# Machine-learning estimates for materials that may not exist

ML-r2SCAN meta-GGA run on Rb7TlH3S in Cm, neutral H vacancy, H-rich finished: formation energy = 0.37 eV
ML-r2SCAN meta-GGA run on LuIn in Pm-3m, #221, neutral In vacancy, indium-rich environment finished: formation energy = 1.26 eV
ML-r2SCAN+rVV10 run on BaNiO3-type barium titanium selenide, neutral Ba vacancy, barium-rich environment finished: formation energy = 6.13 eV
ML-r2SCAN meta-GGA run on IrAl in P2_13, #198, neutral Ir vacancy, iridium-rich environment finished: formation energy = 1.91 eV